Machine-learning estimates, not calculations

We ran ML-estimated r2SCAN+rVV10 on BaZnF4(110) covered by NbIr(110) (remark: this method failed a lab check: work of separation) and found that its work of separation is 1.62 J/m².
When cubic GaN(110) covered by AlAs(110) is calculated with ML-estimated r2SCAN+rVV10, the work of separation is 1.83 J/m².
When MoSi2(001) covered by body-centered cubic W(111) is calculated with ML-estimated r2SCAN+rVV10, the work of separation is 4.65 J/m².
We ran ML-estimated r2SCAN+rVV10 on SnF4(001) covered by NiMnSb(100) (remark: this method failed a lab check: work of separation) and found that its work of separation is 1.52 J/m².
We ran ML-estimated r2SCAN+rVV10 on Ge3N4(10-10) covered by In(110) (remark: this method failed a lab check: work of separation) and found that its work of separation is 2.1 J/m².
When IrO2(101) covered by PrMg(100) is calculated with ML-estimated r2SCAN+rVV10, the work of separation is 5.11 J/m².
We ran ML-estimated r2SCAN+rVV10 on BaWO4(112) covered by Sr2TiO4(001) and found that its work of separation is 0.79 J/m².
We ran ML-estimated r2SCAN+rVV10 on P-31c Ti6O(0001) on Cmce Ga(100) and found that its work of separation is 3.41 J/m².
We ran ML-estimated r2SCAN+rVV10 on Zr(0001) deposited on NbB(010) (remark: this method has passed no lab check, and failed one on pairs that react) and found that its work of separation is 4.38 J/m².
We ran ML-estimated r2SCAN+rVV10 on DyCl3(010) covered by NbSi2(10-10) (remark: this method failed a lab check: work of separation) and found that its work of separation is 0.8 J/m².
When ScGe2(010) covered by HoTl(111) is calculated with ML-estimated r2SCAN+rVV10, the work of separation is 2.28 J/m².
We ran ML-estimated r2SCAN+rVV10 on SrTiO3(110) covered by NiAl(110) (remark: this method failed a lab check: work of separation) and found that its work of separation is 1.28 J/m².